Neural-network predictions for known or invented materials

[ML-r²SCAN+U] triclinic MgZnGa2Co6O16 in P1: maximum sphere-projected spin moment = 1.0 Bohr magnetons
[ML-DFT (r2SCAN)] orthorhombic Sr4RhSn8 in Pmm2: mass density = 6.0 g/cm3
[ML-DFT (r2SCAN)] Ba5Ge3S11O4 in Pmmn, (021) surface, from the bulk band edges: electron affinity = 2.7 eV
[ML-DFT (r2SCAN)] Co4Ni15As in P4/mmm: spin polarization at EF = -72 %